Machine-learning estimates, not calculations

Q: What does estimated r2SCAN+rVV10 give for a Rh(100)/SrNb<sub>6</sub>O<sub>16</sub>(010) stack (remark: this method failed a lab check: work of separation)?
A: The W<sub>sep</sub> is 1.86 J/m².

Task: estimate the estimated r2SCAN+rVV10 result for a TiSi(210)/TiGa<sub>3</sub>(101) stack.
Answer: W<sub>sep</sub> 2.6 J/m²

Q: What does estimated r2SCAN+rVV10 give for a ThNi<sub>2</sub>(0001)/ScTe(10-13) stack?
A: The W<sub>sep</sub> is 2.88 J/m².

Q: What does estimated r2SCAN+rVV10 give for Fd-3m LiGa(100) on C2/m Ga4GeO8(20-1) (remark: this method failed a lab check: work of separation)?
A: The W<sub>sep</sub> is 0.88 J/m².

Q: What does estimated r2SCAN+rVV10 give for a BaSnO<sub>3</sub>(100)/CaCd<sub>2</sub>P<sub>2</sub>(10-11) stack?
A: The W<sub>sep</sub> is 1.63 J/m².

Task: estimate the estimated r2SCAN+rVV10 result for a ZrAl<sub>3</sub>(001)/HfIr<sub>3</sub>(111) stack.
Answer: W<sub>sep</sub> 4.7 J/m²

Q: What does estimated r2SCAN+rVV10 give for an YB<sub>2</sub>(10-10)/Cd(10-10) stack?
A: The W<sub>sep</sub> is 2.34 J/m².

Q: What does estimated r2SCAN+rVV10 give for a β-Co(110)/Pt<sub>2</sub>Si(100) stack?
A: The W<sub>sep</sub> is 3.4 J/m².

Q: What does estimated r2SCAN+rVV10 give for a Zr(0001)/TaB<sub>2</sub>(0001) stack?
A: The W<sub>sep</sub> is 7.39 J/m².

Task: estimate the estimated r2SCAN+rVV10 result for a HoAs(100)/Mo<sub>3</sub>Te<sub>4</sub>(11-20) stack.
Answer: W<sub>sep</sub> 0.62 J/m²

Q: What does estimated r2SCAN+rVV10 give for a Ni(111)/RbBr(110) stack (remark: this method failed a lab check: work of separation)?
A: The W<sub>sep</sub> is 0.41 J/m².

Q: What does estimated r2SCAN+rVV10 give for P42/mnm MnF2(100) on Pm-3m BaSnO3(110)?
A: The W<sub>sep</sub> is 1.54 J/m².

Task: estimate the estimated r2SCAN+rVV10 result for Pnma IrSi(010) on I-42m Cu2ZnGeSe4(101) (remark: this method failed a lab check: work of separation).
Answer: W<sub>sep</sub> 1.88 J/m²

Q: What does estimated r2SCAN+rVV10 give for R-3 CaSnO3(0001) on P-3m1 Pr2O2S(0001)?
A: The W<sub>sep</sub> is 0.83 J/m².

Task: estimate the estimated r2SCAN+rVV10 result for a NdPdBi(110)/Ge(110) stack.
Answer: W<sub>sep</sub> 1.7 J/m²

Task: estimate the estimated r2SCAN+rVV10 result for a PdCoO<sub>2</sub>(01-12)/Hf(0001) stack.
Answer: W<sub>sep</sub> 4.56 J/m²

Q: What does estimated r2SCAN+rVV10 give for a VNi<sub>3</sub>(112)/TbZn(111) stack?
A: The W<sub>sep</sub> is 3.47 J/m².

Q: What does estimated r2SCAN+rVV10 give for the interface between TiAl(101) and Li<sub>3</sub>PO<sub>4</sub>(110) (lithiophosphate structure) (remark: this method failed a lab check: a work of adhesion's change between two substrates)?
A: The W<sub>sep</sub> is 0.74 J/m².

Task: estimate the estimated r2SCAN+rVV10 result for Im-3m Ta(110) on Ibam Ti6Ge5(011).
Answer: W<sub>sep</sub> 3.69 J/m²

Task: estimate the estimated r2SCAN+rVV10 result for a Cs(110)/SrRuO<sub>3</sub>(100) stack.
Answer: W<sub>sep</sub> 1.2 J/m²

Task: estimate the estimated r2SCAN+rVV10 result for Pnma TiB(001) on C2/m MnPS3(001) (remark: this method failed a lab check: work of separation).
Answer: W<sub>sep</sub> 2.22 J/m²

Q: What does estimated r2SCAN+rVV10 give for a WC(11-20)/ZnSnF<sub>6</sub>(01-12) stack (remark: this method failed a lab check: work of separation)?
A: The W<sub>sep</sub> is 1.33 J/m².

Task: estimate the estimated r2SCAN+rVV10 result for Pnma Co2Si(101) on R-3m Bi2Te2S(0001) (remark: this method failed a lab check: work of separation).
Answer: W<sub>sep</sub> 1.43 J/m²

Q: What does estimated r2SCAN+rVV10 give for a MgWO<sub>4</sub>(010)/HgCdO<sub>2</sub>(11-1) stack?
A: The W<sub>sep</sub> is 0.84 J/m².